{"compound": "SnGeF₆", "space_group": "R32", "method": "ML-DFT (r2SCAN)", "E_f [eV atom⁻¹]": -2.52}
{"compound": "LaScO₃/Pb₀.₅Sr₀.₅TiO₃ interface, coherently strained to (001)-oriented PrScO₃", "method": "an ML model of a dielectric-dependent hybrid + spin-orbit coupling", "remark": "this method failed a lab check", "VBO (LaScO₃ − Sr₀.₅Pb₀.₅TiO₃) [eV]": -0.97}